Q: What does ML-r2SCAN give for LaAl2F9 [P-3m1, no. 164]?
A: The hole mass (along c) is 5.4 m_e.

Q: What does ML-r²SCAN+rVV10 give for a Fm-3m Cu(100)/P-43m Cu3NbS4(100) junction?
A: The interface dipole is 0.53 eV.